Estimated by a model fitted to DFT

{"formula": "cubic Na2S(111) on cubic Li2S(110)", "xc": "estimated r²SCAN+rVV10", "work of separation per unit area [J/m^2]": 0.44}
{"formula": "cubic V3Ge(110) on cubic PtSn2(110)", "xc": "estimated r²SCAN+rVV10", "work of separation per unit area [J/m^2]": 3.2}
{"formula": "Na(110)/TiSi-terminated Ti5Si3(10−11)", "xc": "estimated r²SCAN+rVV10", "remark": "this method has passed no lab check, and failed one on pairs that react", "interface separation energy [J/m^2]": 1.18}
{"formula": "hexagonal Nb3Te4(10-10) on trigonal CaSb2O6(10-12)", "xc": "estimated r²SCAN+rVV10", "remark": "this method failed a lab check: work of separation", "work of separation per unit area [J/m^2]": 1.73}
{"formula": "hexagonal Sr(10-10) on cubic PbS(111)", "xc": "estimated r²SCAN+rVV10", "remark": "this method failed a lab check: work of separation", "work of separation per unit area [J/m^2]": 1.53}
{"formula": "orthorhombic HfSi2(010) on cubic Laves phase LuIr2(100)", "xc": "estimated r²SCAN+rVV10", "work of separation per unit area [J/m^2]": 4.86}
{"formula": "tetragonal MgF2(100) on cubic ZnS(110)", "xc": "estimated r²SCAN+rVV10", "work of separation per unit area [J/m^2]": 0.31}
{"formula": "antifluorite Na2O(111) on tetragonal CuInSe2(101)", "xc": "estimated r²SCAN+rVV10", "work of separation per unit area [J/m^2]": 0.39}
{"formula": "cubic PdCu3(110) on anti-ThCr2Si2-type Gd2BiO2(101)", "xc": "estimated r²SCAN+rVV10", "work of separation per unit area [J/m^2]": 1.76}
{"formula": "stannite-type Cu2CdGeTe4(001) on cubic LuNiSb(100)", "xc": "estimated r²SCAN+rVV10", "work of separation per unit area [J/m^2]": 1.62}
{"formula": "P4/nmm LaCuOS(001) on Fm-3m Na2O(111)", "xc": "estimated r²SCAN+rVV10", "work of separation per unit area [J/m^2]": 1.19}
{"formula": "tetragonal Zr5Te4(110) on cubic RuAl(110)", "xc": "estimated r²SCAN+rVV10", "work of separation per unit area [J/m^2]": 1.98}